Approximate values from a learned model for materials that may not exist

| Compound | Space group | Functional | −ε_1/ε_2 at 633 nm |
|---|---|---|---|
| Ge1 Rh5 | C2/m, #12 | ML-r2SCAN meta-GGA | 0.7 |
| Ca1 Ce2 In8 Ni1 Pt3 Sn2 | Fm-3m, #225 | ML-r2SCAN meta-GGA | 0.1 |
| CaSb3Ga | Pa-3 | ML-r2SCAN meta-GGA | 0.1 |
| Ca7 Mg3 Sr2 Zn3 | I4/m, #87 | ML-r2SCAN meta-GGA | 1.5 |
| Fe2 Ga3 Sr2 | C2/m, #12 | ML-r2SCAN meta-GGA | 0.1 |
| Ga4 La2 Pd6 Sc1 Sn8 | P63/mmc, #194 | ML-r2SCAN meta-GGA | 0.2 |
| Ir3 Sn1 | Pmm2, #25 | ML-r²SCAN+rVV10 | 0.1 |
| Pd2 Pt4 Y3 | C2/m, #12 | ML-r2SCAN meta-GGA | 0.0 |
| Lu2Ni2Mg3 | C2/m | ML-r2SCAN meta-GGA | 0.4 |
| Pd3Sn2 | Cmcm | ML-r2SCAN meta-GGA | 0.4 |
| VCr2 | I4/mmm | ML-r2SCAN meta-GGA | 0.0 |
| B1 Na1 Pt3 Rh1 Si2 Sr1 | P6/mmm, #191 | ML-r2SCAN meta-GGA | 0.1 |